Machine-learning estimates, not calculations

[ML-estimated r²SCAN+rVV10] interface between Pb (001) and Mo2N (001) (anti-anatase structure) (remark: this method has passed no lab check, and failed one on pairs that react): interfacial cleavage energy = 1.7 J m⁻²
[ML-estimated r²SCAN+rVV10] Ga(010) on Ti-ended Ti2SnC(0001) (211 MAX structure) (remark: this method has passed no lab check, and failed one on pairs that react): interfacial cleavage energy = 3.58 J m⁻²
[ML-estimated r²SCAN+rVV10] P2/c MgWO4(110) on I-43d Bi4Si3O12(110): work of separation (WoS) = 0.98 J m⁻²
[ML-estimated r²SCAN+rVV10] Ga2S3 (010) (Cc) on GeTe (11-20) (R3m): work of separation (WoS) = 0.38 J m⁻²
[ML-estimated r²SCAN+rVV10] CoGa3 (001) (P4_2/mnm) on AgScO2 (01-12) (R-3m) (remark: this method failed a lab check: work of separation): work of separation (WoS) = 1.48 J m⁻²
[ML-estimated r²SCAN+rVV10] Nb3S4 (10-10) (P6_3/m) on SrS2 (112) (I4/mcm) (remark: this method failed a lab check: work of separation): work of separation (WoS) = 1.32 J m⁻²
[ML-estimated r²SCAN+rVV10] NiCl2 (0001) (R-3m) on SrHfO3 (010) (Pnma): work of separation (WoS) = 0.48 J m⁻²
[ML-estimated r²SCAN+rVV10] TaO2 (110) (P4_2/mnm) on SrZn2P2 (0001) (P-3m1) (remark: this method failed a lab check: work of separation): work of separation (WoS) = 1.05 J m⁻²
[ML-estimated r²SCAN+rVV10] Lu (10-10) (P6_3/mmc) on HoTl (110) (Pm-3m): work of separation (WoS) = 2.34 J m⁻²
[ML-estimated r²SCAN+rVV10] V3Si (100) (Pm-3n) on HfH2 (101) (I4/mmm): work of separation (WoS) = 3.14 J m⁻²
[ML-estimated r²SCAN+rVV10] SiO2 (100) (P4_12_12) on LiAlGe (110) (F-43m): work of separation (WoS) = 2.28 J m⁻²
[ML-estimated r²SCAN+rVV10] Cu (100) (Fm-3m) on MgSiN2 (100) (Pna2_1) (remark: this method failed a lab check: work of separation): work of separation (WoS) = 1.87 J m⁻²